Surrogate-model predictions

surrogate r2SCAN+rVV10 run on CaHI(001)/tetragonal ZrO₂(001) junction finished: separation work = 0.24 J/m2
surrogate r2SCAN+rVV10 run on HfSi₂(021)/AlP(110) junction (remark: this method failed a lab check: work of separation) finished: separation work = 1.19 J/m2
surrogate r2SCAN+rVV10 run on orthorhombic BiVO₄(010)/LiCl(100) junction finished: separation work = 0.66 J/m2
surrogate r2SCAN+rVV10 run on ThP(100)/BaZrN₂(001) junction (remark: this method failed a lab check: work of separation) finished: separation work = 1.47 J/m2
surrogate r2SCAN+rVV10 run on TaN(10-10) (P-62m)/LaPd₃(111) junction finished: separation work = 3.69 J/m2
surrogate r2SCAN+rVV10 run on Pm-3m TmIn3(100) on Fm-3m ZrC(100) finished: separation work = 2.39 J/m2
surrogate r2SCAN+rVV10 run on MoP(10-10)/Pd₂Si(10-10) junction finished: separation work = 2.66 J/m2
surrogate r2SCAN+rVV10 run on InGaO₃(0001)/KLaO₂(0001) junction finished: separation work = 1.04 J/m2
surrogate r2SCAN+rVV10 run on Na(100)/CrO₂(110) junction finished: separation work = 2.06 J/m2
surrogate r2SCAN+rVV10 run on Pm-3n Mo3Ge(111) on P-3m1 TiSe2(0001) finished: separation work = 2.1 J/m2
surrogate r2SCAN+rVV10 run on Zr₅Al₃C(10-10)/Tb(10-11) junction finished: separation work = 2.49 J/m2
surrogate r2SCAN+rVV10 run on hexagonal NbN(10-10)/LiBr(100) junction (remark: this method failed a lab check: work of separation) finished: separation work = 0.26 J/m2
surrogate r2SCAN+rVV10 run on WSi₂(110)/TaAs(103) junction finished: separation work = 2.47 J/m2
surrogate r2SCAN+rVV10 run on HoRh(110)/Rh₂P(111) junction finished: separation work = 3.05 J/m2
surrogate r2SCAN+rVV10 run on Zr₂Si(101)/Pt₂Si(112) junction finished: separation work = 3.75 J/m2
surrogate r2SCAN+rVV10 run on ThN(111)/TiB₂(10-12) junction finished: separation work = 3.37 J/m2
surrogate r2SCAN+rVV10 run on SrPd₅(0001)/TaTe₂(20-1) junction finished: separation work = 1.74 J/m2
surrogate r2SCAN+rVV10 run on Fd-3m LuIr2(110) on R-3c AlF3(01-12) (remark: this method failed a lab check: work of separation) finished: separation work = 1 J/m2
surrogate r2SCAN+rVV10 run on V₂AlC(0001)/HfO₂(010) (Pbca) junction (remark: this method failed a lab check: work of separation) finished: separation work = 2.84 J/m2
surrogate r2SCAN+rVV10 run on Pa(110)/SrMg(100) junction finished: separation work = 1.95 J/m2
surrogate r2SCAN+rVV10 run on R32 Ni3S2(10-11) on P-4m2 InGaSb2(001) [zincblende (100)] (remark: this method failed a lab check: work of separation) finished: separation work = 0.93 J/m2
surrogate r2SCAN+rVV10 run on Na(111)/Co₂FeAl(111) junction finished: separation work = 1.58 J/m2
surrogate r2SCAN+rVV10 run on Re(10-11)/β-W(110) junction finished: separation work = 6.01 J/m2
surrogate r2SCAN+rVV10 run on Ni(001)/Sn-ended orthorhombic perovskite-type SrSnO₃(010) interface (remark: this method failed a lab check: a work of adhesion's change between two substrates) finished: ideal work of separation (W_sep) = 2.3 J/m2